Predictions of a model fitted to DFT for real and hypothetical materials.

- Li2N4NpTh (I-4m2): ML-r2SCAN meta-GGA formation enthalpy -1.3 eV/atom
- Pt4Sc3Ti (I4/mmm): ML-r2SCAN meta-GGA formation enthalpy -1.2 eV/atom
- La2SnO4 (P21/c): ML-r2SCAN+rVV10 formation enthalpy -3.1 eV/atom
- BaZnIn2Ge (Imm2): ML-r2SCAN meta-GGA formation enthalpy -0.4 eV/atom
- AlGe2NaP4 (Pc): ML-LAK formation enthalpy -0.3 eV/atom
- Br4Cl6Cr2CuRb2 (P212121): ML-r2SCAN+U+rVV10 formation enthalpy -1.4 eV/atom
- Rh7Y (Fm-3m): ML-r2SCAN meta-GGA formation enthalpy -0.2 eV/atom
- C10H10SbN11 (P-1): ML-r2SCAN+rVV10 formation enthalpy 0.1 eV/atom
- CuGe2RhSr (I-4m2): ML-r2SCAN meta-GGA formation enthalpy -0.5 eV/atom
- As7Te12 (C2/m): ML-r2SCAN+rVV10 formation enthalpy 0.0 eV/atom
- HfNi4P4 (P4/mmm): ML-r2SCAN meta-GGA formation enthalpy -0.6 eV/atom
- CaLaPd2Si2 (P-3m1): ML-r2SCAN meta-GGA formation enthalpy -0.9 eV/atom
- GdMg2ZnPt6 (Pm): ML-r2SCAN+rVV10 formation enthalpy -0.8 eV/atom
- PdNi2OsRh4Pt2 (P4/mmm): ML-r2SCAN meta-GGA formation enthalpy 0.0 eV/atom
- Ga3OY4 (Cm): ML-r2SCAN meta-GGA formation enthalpy -1.3 eV/atom
- AlCr4Si14B6Pt7 (I4/mcm): ML-r2SCAN meta-GGA formation enthalpy -0.3 eV/atom